ZrAuIn [F-43m], Mg on In's site; ML-r2SCAN with HSE06 band edges (remark: further charges may be stable); (0/-) acceptor level above the valence band: 0.02 eV
TiCu/Si(001) interface, with In segregation; ML-r²SCAN; interfacial energy per unit area (γ_int): -0.02 J/m^2
tetragonal Hf12Nb8Ni6As5P5Ir4 [No. 119]; ML-r2SCAN+rVV10; E_f: -0.98 eV per atom
LiCr2S4 [C2/m], (40-1) surface; ML-r2SCAN+rVV10; WF: 5.76 eV
SbIr2O6 [P42/mnm]; ML-r²SCAN; E_f: -1.07 eV per atom
W [Im-3m], dilute Rh solute; ML-r²SCAN; solution energy relative to the elemental solute: 0.97 eV
Co(0001)/1L-GaS contact; ML-r2SCAN+rVV10; work of adhesion W_adh for rigid separation: 0.85 J/m^2
Fe(110) on a Hf-terminated orthorhombic perovskite-type SrHfO3(101) substrate; ML-r2SCAN+rVV10 (remark: this method failed a lab check); work of separation W_sep: 1.77 J/m^2
orthorhombic BaNb6O16 [No. 38], T = 300 K; ML-r²SCAN; lattice thermal conductivity without isotope scattering: 3.22 W m⁻¹ K⁻¹
monoclinic BaAg2SnTe2S2 [No. 5]; ML-HSE; clamped-ion dielectric permittivity ε(∞): 7.06
orthorhombic Cd5Sb2Te4 [No. 62], (100) facet; ML-r2SCAN+rVV10; ionization potential: 5.04 eV
LaYMgO4 [P4/nmm], at 300 K; ML-r²SCAN; lattice thermal conductivity without isotope scattering: 4.3 W m⁻¹ K⁻¹
Cu2MgSiS4(010) grown on Mg3P2(110); ML-r2SCAN+rVV10 (remark: this method failed a lab check); work of separation W_sep: 0.74 J/m^2
tetragonal SrUAsF [No. 129]; ML-r²SCAN; bulk modulus B0: 60 GPa
YErPHO5 [Pc]; ML-r²SCAN; low-frequency dielectric constant: 12.6